Estimated by a model fitted to DFT

estimated HSE06 run on cubic diamond (C), chromium interstitial complexed with the hydrogen interstitial (remark: shallow levels aren't counted) finished: transition level above valence band (+1/0) = 3.45 eV
ML-predicted HSE06 run on monoclinic HfO2 (P21/c), Na on Hf's site next to W on Hf's site finished: binding energy (positive if they attract) (Na_Hf(-3) + W_Hf(+2) → Na_Hf–W_Hf(-1)) = 1.79 eV
surrogate HSE06 run on diamond-cubic Ge (Fd-3m), Li on Ge's site next to S on Ge's site finished: binding energy (positive if they attract) (between neutral defects) = 2.4 eV
ML-HSE06 run on InP (F-43m), I migration by the vacancy mechanism, zinc-blende, on P's site, paired with a vacancy of P, charge +3 finished: migration barrier = 2.48 eV
ML-estimated HSE06 run on alpha-quartz GeO2, manganese dopant on a germanium site complexed with an oxygen vacancy (remark: shallow levels aren't counted) finished: transition level below conduction band (+1/0) = 2.28 eV
ML-estimated HSE06 run on wurtzite GaN (P63mc), W on Ga's site next to a vacancy of N finished: binding energy (positive if they attract) (W_Ga(+3) + v_N(+1) → W_Ga–v_N(+4)) = -1.18 eV
ML-r2SCAN run on Si3N4 (P63/m), Mn migration by the interstitial mechanism, β-phase, charge +3 finished: migration barrier = 0.23 eV
ML-estimated HSE06 run on beta-Ga2O3, nitrogen dopant on an oxygen site complexed with the chlorine interstitial (remark: shallow levels aren't counted) finished: transition level above valence band (+1/0) = 1.59 eV
ML-HSE06 run on hexagonal La2O3 (P-3m1), Ga on La's site next to a vacancy of O (remark: shallow levels aren't counted) finished: transition level above valence band (-1/-2) = 4.47 eV
ML-predicted HSE06 run on rutile O2Sn (P42/mnm), sodium dopant on a tin site complexed with the chromium interstitial (remark: shallow levels aren't counted) finished: transition level above valence band (+1/0) = 1.54 eV
estimated HSE06 run on 4H-CSi, sulfur dopant on a carbon site complexed with the lithium interstitial (remark: shallow levels aren't counted) finished: transition level above valence band (+3/+1) = 1.7 eV
ML-HSE06 run on corundum (Al2O3), manganese dopant on an aluminum site complexed with an oxygen self-interstitial (remark: shallow levels aren't counted) finished: transition level above valence band (-3/-4) = 7.91 eV
ML-HSE06 run on 2H-Se2W, silicon dopant on a tungsten site complexed with the carbon interstitial finished: binding energy (positive if they attract) (Si_W(-1) + C_i(+1) → Si_W–C_i(0)) = 2.56 eV
ML-HSE06 run on GaInO4Zn (P2/m), calcium dopant on an indium site complexed with a sodium dopant on an indium site, an ordered alloy (remark: shallow levels aren't counted) finished: transition level above valence band (-2/-3) = 1.59 eV
ML-predicted HSE06 run on HfO4Zr (Pc), lutetium dopant on a zirconium site complexed with a hafnium self-interstitial, an ordered alloy (remark: shallow levels aren't counted) finished: transition level above valence band (+3/+2) = 3.95 eV
estimated HSE06 run on h-BN, scandium dopant on a boron site complexed with the chromium interstitial finished: binding energy (positive if they attract) (Sc_B(0) + Cr_i(+2) → Sc_B–Cr_i(+2)) = 1.01 eV